According to ML-r²SCAN+rVV10 with HSE06 band edges, Co (0001) in contact with MgGa$_2$O$_4$ (001) has a Schottky barrier Φ$_n$ of 1.63 eV.
According to ML-r²SCAN with HSE06 band edges, arsenic on the oxygen site (As$_{\mathrm{O}}$) in Ba2 Hf7 O16 in R-3 (at the defect's most favorable μ limit) (remark: further charges may be stable) has an energy of defect formation with the Fermi level at the gap centre of 3.61 eV.